Rough figures, taken from calculations and perturbed at random

approximate HSE06 predicts that Zr replacing an Y atom beside Hf in place of one Y atom in bixbyite Y2O3 has a transition level above valence band (0/-1) of 5.06 eV.
approximate HSE06 gives fluorine at an oxygen site beside carbon on the oxygen site in polar orthorhombic HfO2 (remark: the host may rearrange around C_O–F_O(+7); C_O–F_O(+7) may not be converged; the host may rearrange around C_O–F_O(+5); C_O–F_O(+5) may not be converged) an energy of the +7/+5 transition above the valence band top of 1.64 eV.
approximate HSE06 gives the nearest-neighbour configuration of substitutional P on the Si site and a single Si vacancy in α-quartz SiO2 (remark: P_Si–v_Si(+1) may not be converged) a ε(+1/0) − E_V of 2.21 eV.
approximate HSE06 gives a N_O substitution in wurtzite ZnO in P63mc (remark: the host may rearrange around N_O(+3)) a transition level above valence band (+3/0) of 0.41 eV.
approximate HSE06 predicts that the Be-on-B substitution adjacent to C at a site normally held by N in hexagonal BN has a location of ε(+1/0) above the valence band edge of -0.38 eV.
approximate HSE06 gives a complex of a C_O substitution and fluorine replacing an oxygen atom in α-Al2O3 a ε(+3/+2) − E_V of 2.45 eV.
approximate HSE06 gives a nearest-neighbor pair of an O atom occupying a C site and substitutional C on the Si sublattice in 4H-SiC in P63mc a E(+1/0) − E_VBM of 3.18 eV.
approximate HSE06 predicts that the Ge_Ga-S_N pair in wurtzite GaN (remark: at or just beyond a band edge in HSE06) has a transition level above valence band (+2/0) of 2.74 eV.
approximate HSE06 gives Ge on Ga's site next to S on O's site in β-Ga2O3 a E(+3/+1) − E_VBM of 0.66 eV.
approximate HSE06 predicts that the Hf_In-V_Ga complex in crystalline InGaZnO4, with Ga and Zn ordered in rows (remark: Hf_In–v_Ga can rearrange into a lower defect) has a -1/-2 charge-state transition energy above the VBM of 1.64 eV.
approximate HSE06 predicts that Y in place of one Zr atom beside Sc replacing a Zr atom in monoclinic ZrO2 (remark: the host may rearrange around Sc_Zr–Y_Zr(0)) has a (0/-2) level measured from the valence band maximum of 0.92 eV.
approximate HSE06 predicts that a N_O substitution beside substitutional Ga on the Mg sublattice in rock-salt MgO has a ε(+2/+1) above the valence band maximum of 0.75 eV.
approximate HSE06 predicts that a complex of a Hf atom occupying an Al site and Ti at an Al site in wurtzite AlN has a 0/-1 level, VBM-referenced of 4.44 eV.